{"formula": "trigonal La2O3(0001) on a Gd3TaO7(100) (C222_1) substrate", "xc": "ML-r2SCAN+rVV10 with HSE06 band edges", "remark": "4f levels left out", "valence offset (film less substrate) [eV]": 0.06}
{"formula": "MgCu3Zn2", "sg": "P4/mmm", "xc": "ML-DFT-r2SCAN", "plasma frequency [eV]": 8.48}